ML-r2SCAN meta-GGA predicts that YLaS$_2$F$_2$ (space group P4mm) (at 300 K) has a lattice thermal conductivity of 4.3 W m-1 K-1. ML-r2SCAN+rVV10 predicts that AlMgSbSe (space group R3m) (at 300 K) has a lattice thermal conductivity of 16.5 W m-1 K-1. ML-r2SCAN meta-GGA predicts that LaAsO4 (space group I41/amd) (at 300 K) has a lattice thermal conductivity of 8.8 W m-1 K-1. ML-r2SCAN+U predicts that CoZnCuCl$_6$ (space group C2/c) (at 300 K) has a lattice thermal conductivity of 1.55 W m-1 K-1. ML-r2SCAN meta-GGA gives dicalcium silicide (Ca$_2$Si) (space group Fm$\bar{3}$m) (at 300 K) a lattice thermal conductivity of 8.5 W m-1 K-1. ML-r2SCAN+U predicts that FeCoLa$_2$O$_6$ (space group P2$_1$/c) (at 300 K) has a lattice thermal conductivity of 4.5 W m-1 K-1. ML-r2SCAN+rVV10 predicts that ZnCd$_2$Se$_3$ (space group Imm2) (at 300 K) has a lattice thermal conductivity of 5.3 W m-1 K-1. ML-r2SCAN meta-GGA predicts that Al$_2$Ag$_2$Se$_3$S (space group C2) (at 300 K) has a lattice thermal conductivity of 0.66 W m-1 K-1.